# Machine-learning estimates (not first-principles results)

With ML-r2SCAN meta-GGA, we obtain for tetragonal Pd3Ge (I4/mcm) an imaginary dielectric function ε2 (interband only) at 0.75 eV of 53.
With ML-r2SCAN meta-GGA, we obtain for Mg3Ag7Ta2 (I4/mmm) an imaginary dielectric function ε2 (interband only) at 0.75 eV of 57.
Calculations on monoclinic MgInGa (C2/m) with ML-r2SCAN meta-GGA yield an imaginary dielectric function ε2 (interband only) at 0.75 eV of 94.
With ML-r2SCAN meta-GGA, we obtain for tetragonal Er2OsAl4Si2 (I4/mmm) an imaginary dielectric function ε2 (interband only) at 0.75 eV of 29.3.
Calculations on rhombohedral Sr3LaY3Te8 (R-3m) with ML-r2SCAN+rVV10 yield an imaginary dielectric function ε2 (interband only) at 0.75 eV of 0.85.
With ML-r2SCAN meta-GGA, we obtain for TiFeRu6 (P4/mmm) an imaginary dielectric function ε2 (interband only) at 0.75 eV of 102.
With ML-r2SCAN meta-GGA, we obtain for SrIrMgGa2 (I-4m2) an imaginary dielectric function ε2 (interband only) at 0.75 eV of 41.6.
With ML-r2SCAN meta-GGA, we obtain for ScTiWC3 (P3m1) an imaginary dielectric function ε2 (interband only) at 0.75 eV of 24.3.
Calculations on rhombohedral La4Ti3Al4CuAu4 (R3m) with ML-r2SCAN meta-GGA yield an imaginary dielectric function ε2 (interband only) at 0.75 eV of 43.2.
With ML-r2SCAN meta-GGA, we obtain for orthorhombic ScCu2In5 (Amm2) an imaginary dielectric function ε2 (interband only) at 0.75 eV of 68.
Calculations on tetragonal SrScTi2Ga12 (I4/mmm) with ML-r2SCAN meta-GGA yield an imaginary dielectric function ε2 (interband only) at 0.75 eV of 50.1.
Calculations on tetragonal Ba2MgRh4Sb3 (P-4m2) with ML-r2SCAN+rVV10 yield an imaginary dielectric function ε2 (interband only) at 0.75 eV of 34.5.
Calculations on LaAl (Pbcm) with ML-r2SCAN meta-GGA yield an imaginary dielectric function ε2 (interband only) at 0.75 eV of 55.
Calculations on La3MgRh8 (R3m) with ML-r2SCAN meta-GGA yield an imaginary dielectric function ε2 (interband only) at 0.75 eV of 62.
Calculations on cubic WIr3 (Pm-3m) with ML-r2SCAN meta-GGA yield an imaginary dielectric function ε2 (interband only) at 0.75 eV of 38.4.
Calculations on hexagonal Sc4Ir7Ga6 (P6/mmm) with ML-r2SCAN meta-GGA yield an imaginary dielectric function ε2 (interband only) at 0.75 eV of 49.0.
With ML-r2SCAN meta-GGA, we obtain for TbNi2Sn (R3m) an imaginary dielectric function ε2 (interband only) at 0.75 eV of 27.6.
Calculations on Na2Li3IrO6 (C2/m) with ML-r2SCAN meta-GGA yield an imaginary dielectric function ε2 (interband only) at 0.75 eV of 1.70.
Calculations on monoclinic BaZrMg4 (C2/m) with ML-r2SCAN meta-GGA yield an imaginary dielectric function ε2 (interband only) at 0.75 eV of 45.7.
Calculations on cubic Nb2CrMn (Fm-3m) with ML-r2SCAN meta-GGA yield an imaginary dielectric function ε2 (interband only) at 0.75 eV of 26.7.
Calculations on cubic YMnGa3 (Pm-3m) with ML-r2SCAN meta-GGA yield an imaginary dielectric function ε2 (interband only) at 0.75 eV of 39.4.
With ML-r2SCAN meta-GGA, we obtain for orthorhombic Y2Si (Cmcm) an imaginary dielectric function ε2 (interband only) at 0.75 eV of 25.9.
Calculations on monoclinic ZnTi2Ru4 (C2/m) with ML-r2SCAN meta-GGA yield an imaginary dielectric function ε2 (interband only) at 0.75 eV of 47.7.
Calculations on rhombohedral Zr6C3N (R3) with ML-r2SCAN meta-GGA yield an imaginary dielectric function ε2 (interband only) at 0.75 eV of 31.7.
Calculations on orthorhombic ScPt2Ge (Cmcm) with ML-r2SCAN meta-GGA yield an imaginary dielectric function ε2 (interband only) at 0.75 eV of 14.9.
With ML-r2SCAN meta-GGA, we obtain for tetragonal Ta2V3Sb (P-4m2) an imaginary dielectric function ε2 (interband only) at 0.75 eV of 55.
With ML-r2SCAN meta-GGA, we obtain for GeBi5Sb12S14 (Pca21) an imaginary dielectric function ε2 (interband only) at 0.75 eV of 9.8.
With ML-r2SCAN meta-GGA, we obtain for LaYPd2 (P4/mmm) an imaginary dielectric function ε2 (interband only) at 0.75 eV of 11.3.
Calculations on tetragonal Nb2TaGe2 (P4/mbm) with ML-r2SCAN meta-GGA yield an imaginary dielectric function ε2 (interband only) at 0.75 eV of 48.5.
Calculations on tetragonal CuAu4 (I4/mmm) with ML-r2SCAN meta-GGA yield an imaginary dielectric function ε2 (interband only) at 0.75 eV of 10.2.
Calculations on TiIrPdAl (I-4m2) with ML-r2SCAN meta-GGA yield an imaginary dielectric function ε2 (interband only) at 0.75 eV of 36.1.
Calculations on tetragonal CrCo5C (P4/mmm) with ML-r2SCAN meta-GGA yield an imaginary dielectric function ε2 (interband only) at 0.75 eV of 47.1.